Surrogate-model predictions

{"formula": "Pd(111) on Ta-ended Ta2N(10−11) (ε-Fe2N structure)", "xc": "ML-estimated r²SCAN+rVV10", "remark": "this method has passed no lab check, and failed one on pairs that react", "work of separation [J/m²]": 5.17}
{"formula": "Ta5B6(010) deposited on Ca3GeO(121)", "xc": "ML-estimated r²SCAN+rVV10", "remark": "this method failed a lab check: work of separation", "work of separation [J/m²]": 1.81}
{"formula": "Os(0001) deposited on Nb2C(100)", "xc": "ML-estimated r²SCAN+rVV10", "work of separation [J/m²]": 4.08}
{"formula": "Pm-3m MgPd(100) on F-43m CdTe(110)", "xc": "ML-estimated r²SCAN+rVV10", "remark": "this method failed a lab check: work of separation", "work of separation [J/m²]": 1.53}
{"formula": "Pnma Ir3Si4(100) on Pnma SrHfO3(010)", "xc": "ML-estimated r²SCAN+rVV10", "remark": "this method failed a lab check: work of separation", "work of separation [J/m²]": 1.79}
{"formula": "Fm-3m Rh2P(100) on P63/m Si3N4(10-10)", "xc": "ML-estimated r²SCAN+rVV10", "remark": "this method failed a lab check: work of separation", "work of separation [J/m²]": 3.31}
{"formula": "P63/mmc Ti2GaN(0001) on P-3m1 CaMg2Sb2(0001)", "xc": "ML-estimated r²SCAN+rVV10", "remark": "this method failed a lab check: work of separation", "work of separation [J/m²]": 2.11}
{"formula": "Pbam Ca2SnO4(010) on Pm-3m RbGeI3(110)", "xc": "ML-estimated r²SCAN+rVV10", "work of separation [J/m²]": 0.55}
{"formula": "ZrRu(100) deposited on ScGe2(021)", "xc": "ML-estimated r²SCAN+rVV10", "work of separation [J/m²]": 4.03}
{"formula": "hexagonal YSi2(11-20) deposited on GdTaO4(010)", "xc": "ML-estimated r²SCAN+rVV10", "remark": "this method failed a lab check: work of separation", "work of separation [J/m²]": 0.93}
{"formula": "Sr(10-10) deposited on Nb2Se(001)", "xc": "ML-estimated r²SCAN+rVV10", "work of separation [J/m²]": 1.29}
{"formula": "Pm-3m LaZn(100) on Fm-3m HfO2(111)", "xc": "ML-estimated r²SCAN+rVV10", "remark": "this method failed a lab check: work of separation", "work of separation [J/m²]": 1.45}
{"formula": "KNdS2(10-14) deposited on AlSb(100)", "xc": "ML-estimated r²SCAN+rVV10", "work of separation [J/m²]": 0.8}
{"formula": "Al(100) deposited on KI(110)", "xc": "ML-estimated r²SCAN+rVV10", "remark": "this method failed a lab check: work of separation", "work of separation [J/m²]": 0.27}
{"formula": "Pca21 HfO2(110) on Pnma Ca2Si(001)", "xc": "ML-estimated r²SCAN+rVV10", "work of separation [J/m²]": 2.04}
{"formula": "RuO2(101) deposited on Sr(10-11)", "xc": "ML-estimated r²SCAN+rVV10", "work of separation [J/m²]": 2.9}
{"formula": "VB(001) deposited on SrMg2As2(0001)", "xc": "ML-estimated r²SCAN+rVV10", "remark": "this method failed a lab check: work of separation", "work of separation [J/m²]": 2.01}
{"formula": "CoSi2(110) deposited on LaGa2(0001)", "xc": "ML-estimated r²SCAN+rVV10", "work of separation [J/m²]": 3}
{"formula": "BaTiSi3O9(0001) deposited on SnS2(0001)", "xc": "ML-estimated r²SCAN+rVV10", "work of separation [J/m²]": 0.31}
{"formula": "Pm-3m HfRu(111) on Pa-3 PdSb2(111)", "xc": "ML-estimated r²SCAN+rVV10", "work of separation [J/m²]": 3.88}
{"formula": "MgPd(100) deposited on SrTiO3(100)", "xc": "ML-estimated r²SCAN+rVV10", "remark": "this method failed a lab check: work of separation", "work of separation [J/m²]": 1.46}
{"formula": "PtGe(001) deposited on KMgF3(100)", "xc": "ML-estimated r²SCAN+rVV10", "remark": "this method failed a lab check: work of separation", "work of separation [J/m²]": 0.36}
{"formula": "HfMo2(100) deposited on zinc-blende BN(110)", "xc": "ML-estimated r²SCAN+rVV10", "remark": "this method failed a lab check: work of separation", "work of separation [J/m²]": 2.68}
{"formula": "RuO2(100) deposited on Nb(110)", "xc": "ML-estimated r²SCAN+rVV10", "work of separation [J/m²]": 4.91}
{"formula": "AuSn(0001) deposited on SrMg2As2(0001)", "xc": "ML-estimated r²SCAN+rVV10", "remark": "this method failed a lab check: work of separation", "work of separation [J/m²]": 1.87}
{"formula": "CoB(110) deposited on LiZn(100)", "xc": "ML-estimated r²SCAN+rVV10", "work of separation [J/m²]": 3.06}
{"formula": "Pm-3m ErMg(100) on I41/amd YSi2(001)", "xc": "ML-estimated r²SCAN+rVV10", "work of separation [J/m²]": 2.98}
{"formula": "Pm-3m PrHg(100) on Pnma Cr3C2(100)", "xc": "ML-estimated r²SCAN+rVV10", "work of separation [J/m²]": 3.54}
{"formula": "P4/mmm CuAu(110) on F-43m GaAs(100)", "xc": "ML-estimated r²SCAN+rVV10", "remark": "this method failed a lab check: work of separation", "work of separation [J/m²]": 1.65}
{"formula": "ZnCr2O4(100) deposited on NdScO3(101)", "xc": "ML-estimated r²SCAN+rVV10", "work of separation [J/m²]": 2.83}
{"formula": "HfSiS(001) deposited on RuO2(101)", "xc": "ML-estimated r²SCAN+rVV10", "work of separation [J/m²]": 0.73}
{"formula": "TaIr3(100) deposited on KCuO2(010)", "xc": "ML-estimated r²SCAN+rVV10", "remark": "this method failed a lab check: work of separation", "work of separation [J/m²]": 0.42}